Estimated by a model fitted to DFT

monoclinic hafnia (P2<sub>1</sub>/c), (Li<sub>Hf</sub> + Cu<sub>i</sub>) complex by ML-estimated HSE06 (remark: shallow levels aren't counted) => (0/-) charge transition level above the VBM 1.56 eV
InP (indium phosphide) (F-43m), migration of the Ni interstitial, zinc-blende, q = 0 by ML-HSE06 => migration barrier 0.72 eV
alpha-aluminum oxide, (Mo<sub>Al</sub> + Cu<sub>i</sub>) complex by estimated HSE06 => E<sub>b</sub> (positive means attraction) for (Mo<sub>Al</sub>-Cu<sub>i</sub>)<sup>2-</sup> from Mo<sub>Al</sub><sup>-</sup> + Cu<sub>i</sub><sup>-</sup> 1.54 eV
ZrSiO<sub>4</sub> (zirconium silicate) (I4<sub>1</sub>/amd), (In<sub>Zr</sub> + H<sub>i</sub>) complex by ML-predicted HSE06 (remark: shallow levels aren't counted) => (+/0) charge transition level above the VBM 0.09 eV
TiN (titanium nitride) (Fm-3m), diffusion of Ti-site O via Ti vacancies, rock-salt by ML-estimated r2SCAN => migration barrier 3.68 eV
tetragonal STO (I4/mcm), (P<sub>O</sub> + Sc<sub>Sr</sub>) complex by ML-estimated HSE06 (remark: shallow levels aren't counted) => (6+/4+) charge transition level below the CBM 1.65 eV
beta-Si3N4 (P63/m), Ga on Si's site next to Li on Si's site by estimated HSE06 (remark: shallow levels aren't counted) => (0/-) charge transition level above the VBM 0.91 eV
anatase titanium dioxide, (Lu<sub>Ti</sub> + v<sub>O</sub>) complex by surrogate HSE06 => E<sub>b</sub> (positive means attraction) for (Lu<sub>Ti</sub>-v<sub>O</sub>)<sup>+</sup> from Lu<sub>Ti</sub><sup>-</sup> + v<sub>O</sub><sup>2+</sup> 0.1 eV